Machine-learning estimates, not calculations

Within ML-estimated r2SCAN+rVV10, cubic PbSe(100) covered by hexagonal Ti2InN(0001) (remark: this method failed a lab check: work of separation) is found to have a work of separation of 3.13 J m-2. Within ML-estimated r2SCAN+rVV10, cubic CoAl(100) covered by hexagonal Pt2Si3(10-10) is found to have a work of separation of 4.93 J m-2. orthorhombic LiC(101) covered by orthorhombic TcP3(100) was studied in ML-estimated r2SCAN+rVV10, where its work of separation equals 0.32 J m-2. R-3m NaScO2(0001) on P21 Te2O5(001) was studied in ML-estimated r2SCAN+rVV10, where its work of separation equals 0.83 J m-2. Within ML-estimated r2SCAN+rVV10, cubic NbC(100) covered by cubic Sc3InN(100) is found to have a work of separation of 3.79 J m-2. orthorhombic PdSi(101) covered by cubic Ca(100) was studied in ML-estimated r2SCAN+rVV10, where its work of separation equals 2.11 J m-2. cubic CoSi2(110) covered by cubic LaRh2(110) was studied in ML-estimated r2SCAN+rVV10, where its work of separation equals 3.87 J m-2. Within ML-estimated r2SCAN+rVV10, hexagonal C(0001) covered by cubic MgPd(100) is found to have a work of separation of 0.73 J m-2. Amm2 La4O4Se3(100) on R-3m MgCN2(11-20) was studied in ML-estimated r2SCAN+rVV10, where its work of separation equals 0.47 J m-2. La(111) on a brookite-type TiO2(110) substrate was studied in ML-estimated r2SCAN+rVV10 (remark: this method failed a lab check: a work of adhesion's change between two substrates), where its work of separation equals 2.35 J m-2. I41/amd Sn(101) on Pm-3m Pd3Sn(110) was studied in ML-estimated r2SCAN+rVV10, where its work of separation equals 2.95 J m-2. monoclinic LaTaO4(001) covered by tetragonal MgF2(100) was studied in ML-estimated r2SCAN+rVV10, where its work of separation equals 1.04 J m-2. CuPd(110) on a Sc2Si2O7(110) substrate was studied in ML-estimated r2SCAN+rVV10 (remark: this method failed a lab check: a work of adhesion's change between two substrates), where its work of separation equals 0.96 J m-2. cubic TiC(100) covered by orthorhombic Fe3Al2Si4(001) was studied in ML-estimated r2SCAN+rVV10, where its work of separation equals 3.18 J m-2. Within ML-estimated r2SCAN+rVV10, trigonal CdAs2O6(10-10) covered by triclinic Ca2V2O7(100) is found to have a work of separation of 0.83 J m-2. Pnnm CrB4(101) on P-3m1 Sc2C(10-10) was studied in ML-estimated r2SCAN+rVV10, where its work of separation equals 2.32 J m-2. tetragonal RbAgO(101) covered by orthorhombic Si2N2O(100) was studied in ML-estimated r2SCAN+rVV10, where its work of separation equals 0.77 J m-2. Within ML-estimated r2SCAN+rVV10, cubic KBr(100) covered by orthorhombic AuSn4(110) (remark: this method failed a lab check: work of separation) is found to have a work of separation of 0.25 J m-2. Fm-3m Cu(111) on P4/nmm Bi2OS2(001) was studied in ML-estimated r2SCAN+rVV10 (remark: this method failed a lab check: work of separation), where its work of separation equals 0.92 J m-2. Within ML-estimated r2SCAN+rVV10, fcc Rh(110) covered by fcc Co(111) is found to have a work of separation of 4.1 J m-2. Within ML-estimated r2SCAN+rVV10, Pm-3m ZrIr3(111) on Pm-3m VIr3(110) is found to have a work of separation of 4.88 J m-2. La(001) on YSi(111) (CrB structure) was studied in ML-estimated r2SCAN+rVV10 (remark: this method has passed no lab check, and failed one on pairs that react), where its work of separation equals 1.75 J m-2. P4/mmm FePt(001) on I4/mmm Sr4P2O(001) was studied in ML-estimated r2SCAN+rVV10 (remark: this method failed a lab check: work of separation), where its work of separation equals 1.78 J m-2. P-31c Ti6O(10-10) on P63mc AlN(10-10) was studied in ML-estimated r2SCAN+rVV10 (remark: this method failed a lab check: work of separation), where its work of separation equals 3.07 J m-2.